Estimated by a model fitted to DFT

tetragonal TaMoN(001) on a cubic YMg(100) substrate
functional: surrogate r2SCAN+rVV10
work of separation W_sep: 1.96 J m-2